Surrogate-model predictions

| Formula | Theory | Remark | W_sep [J/m2] |
|---|---|---|---|
| cubic Cr3Si(100)/cubic InP(110) | ML-r2SCAN+rVV10 | this method failed a lab check: work of separation | 2.46 |
| hexagonal Be(0001)/tetragonal Ti2N(111) | ML-r2SCAN+rVV10 | - | 3.63 |
| Pm-3m TaIr3(110) on Pm-3n Mo3Ge(110) | ML-r2SCAN+rVV10 | - | 6.22 |
| Ce(111) bonded to Ta-terminated TaN(0001) (tungsten carbide structure) | ML-r2SCAN+rVV10 | this method has passed no lab check, and failed one on pairs that react | 3.64 |
| Fddd TiGe2(010) on P63/mmc Ru(10-10) | ML-r2SCAN+rVV10 | - | 4.15 |
| C2/m TaSb2(10-1) on Pm-3m HoTl(100) | ML-r2SCAN+rVV10 | - | 2.43 |
| cubic ZrRu(100)/cubic LaNi2(100) | ML-r2SCAN+rVV10 | - | 3.53 |
| hexagonal Ta4AlC3(0001)/hexagonal MoS2(0001) | ML-r2SCAN+rVV10 | this method failed a lab check: work of separation | 2.11 |